ML-r²SCAN with HSE06 band edges gives Ni5Ga3 on diamond(110) (remark: this method failed a lab check) an electron barrier of 4.2 eV. ML-r²SCAN on a learned potential's paths predicts that N vacancy (V_N) diffusion in orthorhombic Sc3CuN (scandium copper nitride) (Cmcm) (path: the easiest) has a migration barrier of 2.5 eV. ML-r²SCAN+rVV10 gives Hf2InGeF11 (Cm) an electron effective mass of 2.2 m_e. ML-HSE06 gives monoclinic MgRuV2O8 (magnesium ruthenium vanadium oxide) (C2/c) (remark: without LO-TO splitting) a highest zone-center phonon of 960 cm-1. ML-r2SCAN predicts that rhombohedral La2Cu2Ga intermetallic (R32) has a predicted band gap of 0.0 eV. ML-PBEsol predicts that the (2 1 1) surface plane of cubic C3Hf3NTa (Pm-3m) has a work function of 3.4 eV. ML-r²SCAN+rVV10 with HSE06 band edges gives a Mn dopant on a Sr site in trigonal SrMg2Bi2 intermetallic (P-3m1) (remark: further charges may be stable) a transition level above valence band (0/-1) of 1.0 eV. ML-r²SCAN+rVV10 predicts that the (1 0 0) surface plane of orthorhombic CsSrBr3 (cesium strontium bromide) (Pnma) has a surface energy of 0.3 J/m2. ML-r2SCAN gives MgTiO3 (P63/mmc) an electronic permittivity by r2SCAN of 4.6. ML-r²SCAN+rVV10 predicts that bilayer Ta2GeTe4 (remark: this method failed a lab check) has a work of separation of 0.34 J/m². ML-r2SCAN gives the (331) surface of Sr2YSbO6 (Fm-3m) a surface energy of 1.4 J/m2. ML-RPBE gives the (1 1 0) surface plane of cubic TiVReOs intermetallic (F-43m) an adsorption energy of S by RPBE of -2.9 eV. ML-r2SCAN gives the ZrMo2/GaN (10-10) metal-semiconductor junction an interface energy of 0.5 J/m². ML-r2SCAN predicts that dilute-limit Cu incorporation in fcc gold has a heat of solution from its element of 0.0 eV. ML-r2SCAN predicts that monoclinic Ni2PbPd4PtYb (C2/m) has a bulk modulus of 147 GPa. ML-r2SCAN gives Ba2EuAsO6 (Fm-3m) a predicted band gap of 0.4 eV. ML-r²SCAN+rVV10 predicts that amorphous Mg22H26Si31N21 (mass density 1.733 g cm⁻³) (remark: a learned potential made the glass) has a formation energy of -0.5 eV/atom. ML-r²SCAN+rVV10 predicts that Sb28Ge6Nb66 glass (remark: a learned potential made the glass) has a Young's modulus of 113 GPa. an ML model of the study of adsorption in HSE06 (starting from r²SCAN+rVV10's structures) predicts that the (0001) surface plane of rhombohedral Tm5ScN4 (thulium scandium nitride) (R-3m) has an adsorption energy of S by HSE06 of -3.7 eV. ML-r2SCAN gives a dilute P solute in Al (P63/mmc) a heat of solution from its element of 0.7 eV. ML-r2SCAN predicts that the (010) surface of Ti2Pd2Zn (Cmcm) has a work function of 4.3 eV. ML-r²SCAN+rVV10 gives Pb(111) on TiO2(001) (brookite structure) (remark: this method failed a lab check) a work of separation of 0.5 J/m². ML-r2SCAN predicts that orthorhombic Mg29Al2O34 (magnesium aluminum oxide) (Pnma) has an electron effective mass of 1.2 m_e. ML-r2SCAN predicts that rhombohedral BaCo2Zr intermetallic (R-3m) has a predicted band gap of 0.0 eV. ML-r²SCAN+rVV10 predicts that Bi(0001) on SnO2(110) (rutile structure) (remark: this method failed a lab check) has a work of separation of 0.7 J/m². ML-r2SCAN predicts that the (021) surface of C2H6ON2 (P21) has a surface energy of 0.1 J/m2. ML-r²SCAN+rVV10 predicts that Cmcm Ta3N5(110) on Fd-3m Ge(100) (remark: this method failed a lab check) has a work of separation of 1.3 J/m². ML-r2SCAN predicts that a neutral Se vacancy in monoclinic AgCuSe4YZn (Cm) (at the Se-rich extreme) has a formation energy of 1.1 eV. ML-r2SCAN gives Li6Mg3Tl (P21/m) a plasma frequency of 4.9 eV. ML-r2SCAN predicts that tetragonal Fe3Ga3LaRu9W8 (I4mm) has a predicted band gap of 0.0 eV. ML-HSE06 predicts that C12H15ClN2OS (P-1) has a predicted band gap of 4.0 eV. ML-r2SCAN predicts that orthorhombic Ag2AuS4Sb (Pmn21) has a shear modulus of 10 GPa.